Output of a DFT surrogate for known or invented materials (not simulated directly)

## Co₈As [I4/mmm, No. 139]
ML-r2SCAN results
bulk resistivity at room temperature: 13.5 μΩ cm

## Pr₂Ir₉Mn₆ [P6/mmm, No. 191]
ML-r2SCAN results
bulk resistivity at room temperature: 72 μΩ cm

## Au₃Ga₂Al [Pmmn, No. 59]
ML-r2SCAN results
bulk resistivity at room temperature: 15.4 μΩ cm

## PdCu₂Ge₆ [I4/mmm, No. 139]
ML-r2SCAN results
bulk resistivity at room temperature: 21.7 μΩ cm

## Y₃MgPd₂ [P3m1, No. 156]
ML-r2SCAN results
bulk resistivity at room temperature: 73 μΩ cm

## Nb₃Sn₄Pd₃S₄ [P4/mmm, No. 123]
ML-PBEsol + spin-orbit coupling results
bulk resistivity at room temperature: 58 μΩ cm

## Li₃Hg [Fm3̄m, No. 225]
ML-r2SCAN results
bulk resistivity at room temperature: 20.5 μΩ cm

## Y3Al4Ni6Sn2B3 [P-3c1]
ML-r2SCAN results
bulk resistivity at room temperature: 25.1 μΩ cm

## Pr₅DyTa₄Hg₈ [P3̄, No. 147]
ML-PBEsol results
bulk resistivity at room temperature: 105 μΩ cm

## TeSc₆N₄ [I4/mmm, No. 139]
ML-r2SCAN results
bulk resistivity at room temperature: 36.5 μΩ cm

## Ni₅Sc₄Si₂ [P3̄m1, No. 164]
ML-r2SCAN results
bulk resistivity at room temperature: 38.0 μΩ cm

## DyRhAs₅ [P4/mmm, No. 123]
ML-r2SCAN results
bulk resistivity at room temperature: 55 μΩ cm

## La2Y7ZnSi2B3 [P4/mbm]
ML-r2SCAN results
bulk resistivity at room temperature: 171 μΩ cm

## Pd₈In₂S [P4/mmm, No. 123]
ML-r2SCAN results
bulk resistivity at room temperature: 23.1 μΩ cm

## CoNi [P4/mmm]
ML-PBEsol + spin-orbit coupling results
bulk resistivity at room temperature: 2.16 μΩ cm

## TaCo₃B₂ [P2₁/m, No. 11]
ML-r2SCAN results
bulk resistivity at room temperature: 49 μΩ cm